Surrogate-model predictions

1. tetragonal Mn2Au(001)/tetragonal CuAu(001): ML-predicted r²SCAN+rVV10 work of separation (WoS) 3.05 J/m²
2. hexagonal WC(10-10)/tetragonal BaWO4(001): ML-predicted r²SCAN+rVV10 (remark: this method failed a lab check: work of separation) work of separation (WoS) 0.5 J/m²
3. Fd-3m Bi2Ru2O7(111) on R-3m Pt3Te4(0001): ML-predicted r²SCAN+rVV10 work of separation (WoS) 0.6 J/m²
4. Cu(111) on CaWO4(001) (scheelite structure): ML-predicted r²SCAN+rVV10 (remark: this method failed a lab check: a work of adhesion's change between two substrates) interfacial cleavage energy 0.53 J/m²
5. tetragonal ZnF2(101)/cubic CsH(100): ML-predicted r²SCAN+rVV10 work of separation (WoS) 0.52 J/m²
6. I4/mmm TiAl3(001) on Pm-3n Nb3Te(110): ML-predicted r²SCAN+rVV10 work of separation (WoS) 3.98 J/m²
7. β-Co(110)/β-ThCl4(101): ML-predicted r²SCAN+rVV10 (remark: this method failed a lab check: work of separation) work of separation (WoS) 0.99 J/m²
8. hexagonal Ta2GaC(0001)/cubic LuS(100): ML-predicted r²SCAN+rVV10 work of separation (WoS) 2.47 J/m²
9. wurtzite-kesterite Ag2ZnSiS4(010)/rhombohedral YI3(0001): ML-predicted r²SCAN+rVV10 work of separation (WoS) 0.25 J/m²
10. vacancy-ordered double perovskite Cs2ZrCl6(110)/trigonal La2O2Se(0001): ML-predicted r²SCAN+rVV10 work of separation (WoS) 0.25 J/m²
11. hcp Er(10-11)/orthorhombic FeAl6(100): ML-predicted r²SCAN+rVV10 work of separation (WoS) 2.9 J/m²
12. rhombohedral Bi2Te2Se(0001)/tetragonal Ba4Sb2O(001): ML-predicted r²SCAN+rVV10 work of separation (WoS) 0.44 J/m²
13. hexagonal Ta2GaC(0001)/trigonal Ge2As2Te5(0001): ML-predicted r²SCAN+rVV10 (remark: this method failed a lab check: work of separation) work of separation (WoS) 2.11 J/m²
14. rhombohedral SrCN2(01-12)/hexagonal PbI2(0001) [4H polytype]: ML-predicted r²SCAN+rVV10 work of separation (WoS) 0.26 J/m²
15. P-3m1 Pd3P2S8(0001) on R-3m NaYS2(0001): ML-predicted r²SCAN+rVV10 work of separation (WoS) 0.26 J/m²
16. B32 LiGa(111)/orthorhombic Y3Ge4(001): ML-predicted r²SCAN+rVV10 work of separation (WoS) 1.54 J/m²